# Machine-learning estimates for real and hypothetical materials (not calculations)

Calculations on Cs4Na3AgOs4Cl24 [P-1] with ML-r2SCAN+rVV10 yield a m_e* of 21.6 m₀.

Calculations on Y3Mg4GaNi3 [P6_3/mmc] with ML-PBEsol yield a predicted band-gap energy of 0.00 eV.

With ML-r2SCAN, we obtain for Ho6HfO8(NO4)2 [C2] a K_0 of 130 GPa.

With ML-r2SCAN+U, we obtain for the (100) surface of Mg4NiFe3O8 [P-1] a specific surface energy of 0.97 J m⁻².